ML-r2SCAN+rVV10 with HSE06 band edges predicts that 1L-ZrNCl/ZrSiS (remark: this method failed a lab check) has an electron barrier of 0.34 eV.